Neural-network predictions for possibly hypothetical materials (not first-principles results):

1. Bi23AlGe2O40 in P1, neutral O vacancy, O-rich: ML-r²SCAN+U defect formation energy 2.9 eV
2. La2Rh3Si5 in Ibam: ML-DFT-HSE06 predicted band gap 0.0 eV